Estimates only: a machine-learned model predicted what each named method would give, and no value below is a calculation or measurement. Some random noise has been added.

What does ML-predicted r2SCAN give for the relaxed work of separation of Ag(111) bonded to B-type pentoxide-type Nb2O5(111) with 13.9 Mg atoms per square nanometre in between (remark: not checked against measurements)? 2.2 J/m².
For an overlayer of Au(001) on bixbyite-type Sc2O3(110) with 11.0 atoms of Cl per square nanometre at the buried interface (remark: not checked against measurements), the impurity-modified work of separation expected from ML-predicted r2SCAN is 0.72 J/m².
The ML-predicted r2SCAN interfacial work of separation for RuAl(110) on MnP-type NiGe(011) with S at a dose of 1.1e15 cm^-2 between them (remark: not checked against measurements) is 0.44 J/m².
For a system consisting of the W(110)/Co-ended FeSi-type CoSi(111) boundary decorated with a sheet density of 7.0e14 O atoms per cm² (remark: this method has passed no lab check, and failed one on pairs that react), the ML-predicted r2SCAN+rVV10 film-substrate work of separation (including relaxation, with the impurity remaining on the surface where it is more stable) is 2.2 J/m².
For the In(101)/rhombohedral MoB2-type MoB2(10-14) interface after the addition of 1.2e15 atoms/cm² of Ti (remark: this method has passed no lab check, and failed one on pairs that react), the ML-predicted r2SCAN+rVV10 relaxed separation work is 3.1 J/m2.
Note on Ag(111) deposited over 1.3e15 F atoms per square centimetre on TiSi2(111) (C49 structure) (remark: this method has passed no lab check, and failed one on pairs that react): work of adhesion (energy per area to part the interface into relaxed surfaces, leaving the impurity where the energy is lower) with ML-predicted r2SCAN+rVV10 is 1.0 J/m2.
Checked the ML-predicted r2SCAN+rVV10 relaxed film-substrate work of separation for the interface between Ni(001) and Y2SiO5(-111) (X2 oxyorthosilicate structure) containing 2.6 atoms of Zr per square nanometre (remark: this method failed a lab check: a work of adhesion's change between two substrates) and got 2.1 J/m2.
We consider the W(110)/V-ended V3Si(001) (A15 structure) boundary decorated with 12.6 atoms of H per square nanometre (remark: this method has passed no lab check, and failed one on pairs that react), for which the ML-predicted r2SCAN+rVV10 work of separation after relaxation is 3.2 J/m2.
Density functional theory with ML-predicted r2SCAN puts the relaxed work of separation (impurity left on the energetically preferred surface) for the Mo(110)/SiO2(0001) (quartz structure) interface after the addition of 3.6 Ti atoms per square nanometre (remark: not checked against measurements) at about 0.5 J/m².
The entry for Na(110) in contact with Sc2O3(110) (bixbyite structure) across an interface containing 1.42 ML of S (remark: this method failed a lab check: a work of adhesion's change between two substrates) records the ML-predicted r2SCAN+rVV10 film-substrate work of separation (including relaxation, with the impurity remaining on the surface where it is more stable) as 0.6 J/m².
What does ML-predicted r2SCAN give for the work of separation of Ir(001) on IrO2(110) (rutile structure) with 0.27 ML of S trapped beneath the film (remark: not checked against measurements)? 0.8 J/m².
ML-predicted r2SCAN+rVV10 relaxed work of separation for rock salt-type SrO(001) covered first with 5.0 atoms of Cr per square nanometre and then with In(101) (remark: this method failed a lab check: a work of adhesion's change between two substrates): 0.9 J/m².
ML-predicted r2SCAN predicts the relaxed interfacial work of separation for TaSi2(10-11) (C40 structure) covered first with N at a coverage of 0.33 ML and then with Pb(001) (remark: not checked against measurements) to be 0.89 J/m².
The ML-predicted r2SCAN+rVV10 number for the relaxed separation work (lower of the values for leaving the impurity on the film or on the substrate) of the Nb(110)/LiYF4(101) (scheelite structure) boundary decorated with Cl impurities at 1.3e15 cm⁻² (remark: this method failed a lab check: a work of adhesion's change between two substrates) is about 0.56 J/m2.
Going by ML-predicted r2SCAN, the relaxed work of separation for CrB-type VB(101) coated with Pd(001), with 7.4e14 S atoms per square centimetre at the boundary (remark: not checked against measurements) should be 1.39 J/m2.
Question: For the Co(0001)/rutile-type TiO2(100) stack with 1.1e15 atoms/cm² of F between the layers (remark: this method failed a lab check: a work of adhesion's change between two substrates), what is the relaxed film-substrate work of separation in ML-predicted r2SCAN+rVV10? Answer: 0.6 J/m².
For a system consisting of Pd(111) on Ti-ended aluminium diboride-type TiB2(0001) with 3.6e14 O atoms per square centimetre between them (remark: not checked against measurements), the ML-predicted r2SCAN interfacial work of separation (both surfaces relaxed, impurity retained by the one that binds it more strongly) is 3.3 J/m2.
Estimated work of separation (relaxed, with the impurity staying on whichever surface gives the lower energy) for a film of Ag(001) on In2O3(0001) (corundum structure) with P at a dose of 1.3e15 cm^-2 at the interface (remark: not checked against measurements) (ML-predicted r2SCAN): 0.76 J/m2.
